Estimated by a model fitted to DFT

[ML-HSE06] bulk 2H-MoS2, Cl substituting for S adjacent to interstitial S (remark: shallow levels aren't counted): thermodynamic charge transition level (+1/0) from the valence band = 0.67 eV
[ML-predicted HSE06] wurtzite GaN (P63mc), Y occupying one Ga site as a nearest neighbour of the Ga interstitial: Fermi-level-dependent binding energy at mid-gap = 1 eV
[estimated r2SCAN] SiC (P63mc), N migration by the interstitial mechanism, 4H, charge +1: migration barrier = 2.1 eV
[ML-estimated HSE06] rutile SnO2 (P42/mnm), complex of Ag in place of one Sn atom and C at an O site (remark: shallow levels aren't counted): position of the +5/+3 level above the VBM = 0.79 eV